Estimated by a model fitted to DFT

CoAl(110)/BaO(110) by surrogate r2SCAN+rVV10 (remark: this method failed a lab check: a work of adhesion's change between two substrates) → work of separation 1.14 J/m²
monoclinic Cu$_{2}$GeS$_{3}$(010)/trigonal Te(10$\bar{1}$0) by surrogate r2SCAN+rVV10 → work of separation 0.32 J/m²
monoclinic Ga$_{2}$O$_{3}$(100)/monoclinic SrGa$_{4}$O$_{7}$(100) by surrogate r2SCAN+rVV10 → work of separation 1.48 J/m²
Sb(0001) on Si2N2O(110) (sinoite structure) by surrogate r2SCAN+rVV10 (remark: this method failed its lab check) → work of separation 0.65 J/m²